Values estimated by a neural network for possibly hypothetical materials:

compound; functional; electron barrier [eV]
Cu(001) on SnO2(100) (rutile structure); ML-r²SCAN+rVV10 with HSE06 band edges; -0.35
Al (111)/SrMoO4 (001) (scheelite structure); ML-r²SCAN+rVV10 with HSE06 band edges; 0.58
Pd(111) on HfSiO4(100) (zircon structure); ML-r²SCAN+rVV10 with HSE06 band edges; 3.30
Cu (001)/Na2O (111) (antifluorite structure); ML-r²SCAN+rVV10 with HSE06 band edges; 2.47
NiAl (110)/LiTaO3 (11−20) (lithium niobate structure); ML-r²SCAN+rVV10 with HSE06 band edges; 1.14
La (001)/ZnO (10−10) (wurtzite structure); ML-r²SCAN+rVV10 with HSE06 band edges; -0.36
Ir (111)/LaAlO3 (10−14) (rhombohedral perovskite structure); ML-r²SCAN+rVV10 with HSE06 band edges; 2.15
Ni (111)/GaPO4 (01−12) (berlinite structure); ML-r²SCAN+rVV10 with HSE06 band edges; 2.54
In (101)/Cu2O (111) (cuprite structure); ML-r²SCAN+rVV10 with HSE06 band edges; 0.85
Zn(0001) on LaAlO3(11−20) (rhombohedral perovskite structure); ML-r²SCAN+rVV10 with HSE06 band edges; 1.26
Ru (0001)/Li3PO4 (110) (lithiophosphate structure); ML-r²SCAN+rVV10 with HSE06 band edges; 4.56
V (110)/Bi2O3 (−101) (bismite structure); ML-r²SCAN+rVV10 with HSE06 band edges; 1.06